Surrogate-model predictions

According to ML-predicted DFT-HSE06, a Sb substitutional on Mo neighboring Cl in an interstitial position in 2H-moly disulfide has a binding energy (positive if they attract) (Sb_Mo(-1) + Cl_i(0) → Sb_Mo–Cl_i(-1)) of 0.24 eV.
At the surrogate DFT-HSE06 level, Cr in an interstitial position neighboring a native O interstitial in beta-gallium sesquioxide (space group C2/m, monoclinic) shows a binding energy (positive if they attract) (Cr_i(+1) + O_i(0) → Cr_i–O_i(+1)) of 1.38 eV.
According to ML-predicted DFT-HSE06, a Cu substitutional on Zr neighboring a native O interstitial in monoclinic zirconium(IV) oxide has a binding energy (positive if they attract) (between neutral defects) of 1.44 eV.
According to estimated DFT-HSE06, Cr in an interstitial position neighboring Cr in an interstitial position in zinc-blende gallium monoarsenide has a binding energy (positive if they attract) (Cr_i(0) + Cr_i(+1) → Cr_i–Cr_i(+1)) of 0.74 eV.
According to surrogate DFT-HSE06, an Au substitutional on C neighboring a Ga substitutional on Si in 4H-carborundum has a binding energy (positive if they attract) (Au_C(+1) + Ga_Si(-1) → Au_C–Ga_Si(0)) of 1.18 eV.
According to ML-predicted DFT-HSE06, a F substitutional on O neighboring Mn in an interstitial position in B4 zinc monoxide has a binding energy (positive if they attract) (F_O(+1) + Mn_i(+1) → F_O–Mn_i(+2)) of -0.51 eV.
According to ML-estimated DFT-HSE06, substitutional Sc neighboring Cr in an interstitial position in diamond cubic elemental silicon (space group Fd-3m, cubic) has a binding energy (positive if they attract) (Sc_Si(0) + Cr_i(+1) → Sc_Si–Cr_i(+1)) of 1.03 eV.
At the ML-estimated DFT-HSE06 level, W on Hf's site next to interstitial Cr in monoclinic HfO2 (space group P21/c) shows a binding energy (positive if they attract) (between neutral defects) of 0.62 eV.
According to ML-predicted DFT-HSE06, an In substitutional on Al neighboring a La substitutional on Al in wurtzite aluminium nitride has a binding energy (positive if they attract) (In_Al(0) + La_Al(0) → In_Al–La_Al(0)) of -0.07 eV.
According to surrogate DFT-HSE06, B on In's site next to a vacancy of Ga in InGaZnO4 (space group P2/m) (an ordered alloy) has a binding energy (positive if they attract) (between neutral defects) of 0.5 eV.
At the ML-estimated DFT-HSE06 level, a Si substitutional on Zr neighboring a native O interstitial in HfZrO₄ (hafnium zirconate) (space group Pc, monoclinic) (chemically ordered alloy) shows a binding energy (positive if they attract) (between neutral defects) of 0.89 eV.
According to estimated DFT-HSE06, a Mn substitutional on La neighboring Cl in an interstitial position in rhombohedral perovskite lanthanum aluminium oxide has a binding energy (positive if they attract) (Mn_La(0) + Cl_i(+1) → Mn_La–Cl_i(+1)) of 1.32 eV.
According to ML-predicted DFT-HSE06, an Ag substitutional on Si neighboring a Sc substitutional on Si in alpha-quartz silicon(IV) oxide (space group P3₂21, trigonal) has a binding energy (positive if they attract) (Ag_Si(+1) + Sc_Si(0) → Ag_Si–Sc_Si(+1)) of 1.37 eV.
At the estimated DFT-HSE06 level, an O substitutional on S neighboring Mn in an interstitial position in 2H-tungsten(IV) sulfide shows a binding energy (positive if they attract) (O_S(0) + Mn_i(+1) → O_S–Mn_i(+1)) of 0.09 eV.
At the ML-DFT-HSE06 level, a Ca substitutional on La neighboring a F substitutional on O in hexagonal lanthanum sesquioxide (space group P-3m1, trigonal) shows a binding energy (positive if they attract) (between neutral defects) of 4.69 eV.
According to ML-DFT-HSE06, an Al substitutional on Ga neighboring a Cd substitutional on Ga in zinc-blende gallium monophosphide has a binding energy (positive if they attract) (between neutral defects) of 0.04 eV.
According to estimated DFT-HSE06, Al on Ti's site next to interstitial Fe in tetragonal SrTiO3 (space group I4/mcm) has a binding energy (positive if they attract) (Al_Ti(-1) + Fe_i(+1) → Al_Ti–Fe_i(0)) of 0.21 eV.